As2SeS2 (C2/m), Te on As's site, in the growth that favours it most by ML-r2SCAN+rVV10 with HSE06 band edges (remark: further charges may be stable) => defect formation energy at mid-gap 0.51 eV
Cs2RbAlCl6 (Fm-3m), Ba on Cs's site by an ML model of the study of a defect (r2SCAN+rVV10, against HSE06's band edges, with one trapped carrier's self-interaction removed) (remark: further charges may be stable) => formation energy of the defect with the Fermi level at mid-gap, under growth conditions that favour it -0.11 eV
ordered In0.5Ga0.5As (I-42d), As(i), at the defect's most favorable μ limit by ML-r2SCAN+rVV10 with HSE06 band edges (remark: further charges may be stable) => defect formation energy at mid-gap 2.83 eV
BaBeZnBi2 (Pbcm), C(Bi), at the defect's most favorable μ limit by ML-r2SCAN+rVV10 with HSE06 band edges (remark: further charges may be stable) => defect formation energy at mid-gap 2.93 eV